All values below are estimates from a machine-learned model of what the named method would give, not calculations or measurements. Some random noise has been added.

In the ML-predicted DFT-r2SCAN description of the Ti_i defect where PdGe meets Si(001) (remark: an idealized interface), the interfacial segregation energy is about -1.8 eV.
When substitutional Si on the Ge site at the junction of Ca2In and Ge(110) (remark: an idealized interface) is treated with ML-predicted DFT-r2SCAN, the interfacial segregation energy is 0.2 eV.
This section concerns an extra Zn atom between lattice sites at the interface that Ge(001) forms with a-Ti0.8Zr0.2O2 (remark: an idealized interface; a learned potential made the glass), whose segregation energy (negative when the best interface site is more stable than a site inside the semiconductor) in ML-predicted DFT-r2SCAN is -2.5 eV.
The ML-predicted DFT-r2SCAN number for the segregation energy (final minus initial energy as the dopant leaves the semiconductor interior for the best interface site) of the Zn-on-Ge substitution sitting between the Ni3Ge film and the Ge(001) surface (remark: an idealized interface) is about -1.01 eV.
Result for a substitutional Al atom at the boundary between Si(110) and a film of Ir (remark: an idealized interface), ML-predicted DFT-r2SCAN level, dopant segregation energy (positive if the dopant prefers the semiconductor interior to every interface site): -1.69 eV.
Turning to HfRu on Si(110) with interstitial Al at the interface (remark: an idealized interface), the ML-predicted DFT-r2SCAN interfacial segregation energy amounts to -2.9 eV.
The dopant segregation energy for substitutional P at the junction of Hf3Si2 and Ge(111) (remark: an idealized interface), according to ML-predicted DFT-r2SCAN, is -1.7 eV.
If ML-predicted DFT-r2SCAN is used for the B_i defect at the boundary between Si(111) and a film of W (bcc) (remark: an idealized interface), the resulting dopant segregation energy (best interface site relative to the semiconductor interior, negative if the interface is preferred) is -4.2 eV.
For a system consisting of the Pb/Si(110) heterointerface hosting the N_i defect (remark: an idealized interface), the ML-predicted DFT-r2SCAN interface segregation energy is -1.2 eV.
Evaluating the best-site segregation energy for the Sn_Si substitutional defect at the boundary between SiGe(001) and a film of Ru (remark: an idealized interface) with ML-predicted DFT-r2SCAN gives -0.1 eV.
